Estimates for ideal, clean interfaces

[ML-r2SCAN+rVV10] Fd-3m LaMg₂(100)/Cmce potassium peroxide (110) (remark: this method failed a lab check: work of separation): work of separation = 1.55 J/m²
[ML-r2SCAN+rVV10] P6/mmm yttrium diboride (11-20)/Pna2₁ cadmium diphosphide (100) (remark: this method failed a lab check: work of separation): work of separation = 1.54 J/m²
[ML-r2SCAN+rVV10] R-3m arsenic(0001)/P-3m1 BaMg₂P₂(0001) (remark: this method failed a lab check: work of separation): work of separation = 0.52 J/m²
[ML-r2SCAN+rVV10] P6₃/mmc Ti₂AlN(10-10)/P-3m1 titanium diselenide (0001): work of separation = 1.06 J/m²
[ML-r2SCAN+rVV10] P6₃/mmc molybdenum disulfide (0001)/Fm-3m potassium telluride (111): work of separation = 0.26 J/m²
[ML-r2SCAN+rVV10] Cmcm zirconium digermanide (001)/P4₂/mnm dititanium nitride (110): work of separation = 3.68 J/m²
[ML-r2SCAN+rVV10] C2/m TaSb2(001) on Fm-3m CoSi2(111): work of separation = 2.84 J/m²
[ML-r2SCAN+rVV10] Fm-3m yttrium nitride (100)/Cmc2₁ potassium triselenide (010): work of separation = 0.7 J/m²
[ML-r2SCAN+rVV10] R-3m aluminum carbide (0001)/Fm-3m strontium telluride (100): work of separation = 0.45 J/m²
[ML-r2SCAN+rVV10] F-43m GaN(111)B on P63/mmc BN(0001): work of separation = 0.48 J/m²
[ML-r2SCAN+rVV10] P4/mmm Sr2Nb5O9(001) on P63/mcm Y5Si3(10-10): work of separation = 2.24 J/m²
[ML-r2SCAN+rVV10] P6₃/mcm pentatitanium trisilicide (0001)/P-3m1 hafnium diselenide (0001) (remark: this method failed a lab check: work of separation): work of separation = 1.51 J/m²